Estimated by a model fitted to DFT

1. Sb2Te (0001) [P-3m1] on top of KSmS2 (0001) [R-3m]: ML-r2SCAN+rVV10 (remark: this method failed a lab check: work of separation) work of separation 0.21 J/m²
2. LaSn3 (110) [Pm-3m] on top of SiO2 (10-11) [P3_221]: ML-r2SCAN+rVV10 (remark: this method failed a lab check: work of separation) work of separation 2.29 J/m²
3. As2O5 (100) [P2_12_12_1] on top of Si (100) [Fd-3m]: ML-r2SCAN+rVV10 work of separation 2.73 J/m²
4. YH2 (111) [Fm-3m] on top of Ru7B3 (0001) [P6_3mc]: ML-r2SCAN+rVV10 work of separation 3.55 J/m²
5. PtSi (101) [Pnma] on top of PdTe2 (0001) [P-3m1]: ML-r2SCAN+rVV10 work of separation 1.42 J/m²
6. SiO2 (001) [I-42d] on top of Zr3GeO8 (001) [I-42m]: ML-r2SCAN+rVV10 work of separation 2.72 J/m²
7. AlTi4N3 (0001) [P6_3/mmc] on top of Ba2NF (0001) [R-3m]: ML-r2SCAN+rVV10 (remark: this method failed a lab check: work of separation) work of separation 1.46 J/m²
8. Cmcm Pd3S(001) on P63/mmc Zr(0001): ML-r2SCAN+rVV10 work of separation 4.33 J/m²
9. LuNbO4 (010) [C2/c] on top of HfO2 (100) [P4_2/nmc]: ML-r2SCAN+rVV10 work of separation 1.14 J/m²
10. NaYS2 (0001) [R-3m] on top of AgCd2GaS4 (010) [Pmn2_1]: ML-r2SCAN+rVV10 work of separation 0.64 J/m²
11. MoTe2 (001) [P2_1/m] on top of Cu2GeTe3 (101) [Imm2]: ML-r2SCAN+rVV10 work of separation 0.47 J/m²
12. ZrAl3 (001) [I4/mmm] on top of YGe (001) [Cmcm]: ML-r2SCAN+rVV10 work of separation 1.93 J/m²
13. Pm-3m HfIr3(110) on Pm-3n Nb3Au(100): ML-r2SCAN+rVV10 work of separation 5.55 J/m²
14. BiI3 (0001) [R-3] on top of La2O3 (0001) [P-3m1]: ML-r2SCAN+rVV10 work of separation 0.29 J/m²
15. NdGaO3 (001) [Pnma] on top of TlBr (110) [Pm-3m]: ML-r2SCAN+rVV10 work of separation 0.95 J/m²
16. brookite-structured TiO2 (001) covered by Os (0001): ML-r2SCAN+rVV10 (remark: this method failed a lab check: a work of adhesion's change between two substrates) work of separation 1.48 J/m²
17. CoSn2 (110) [I4/mcm] on top of YMg (110) [Pm-3m]: ML-r2SCAN+rVV10 work of separation 2.15 J/m²
18. Mg (0001) [P6_3/mmc] on top of TaSi2 (0001) [P6_422]: ML-r2SCAN+rVV10 work of separation 2.14 J/m²
19. Fd-3m LiGa(100) on C2/m Ni3Sn4(001): ML-r2SCAN+rVV10 work of separation 1.56 J/m²
20. Ru (10-10) [P6_3/mmc] on top of La (111) [Fm-3m]: ML-r2SCAN+rVV10 work of separation 4.07 J/m²
21. YZn (100) [Pm-3m] on top of CaMg2N2 (10-11) [P-3m1]: ML-r2SCAN+rVV10 (remark: this method failed a lab check: work of separation) work of separation 1.64 J/m²
22. In (101) [I4/mmm] on top of Bi2Te3 (0001) [R-3m]: ML-r2SCAN+rVV10 (remark: this method failed a lab check: work of separation) work of separation 0.42 J/m²
23. P63/mmc Tc(0001) on P-62m Pd2Si(11-21): ML-r2SCAN+rVV10 work of separation 4.09 J/m²
24. TaTe4 (100) [P4/mcc] on top of Cu (110) [Fm-3m]: ML-r2SCAN+rVV10 work of separation 1.34 J/m²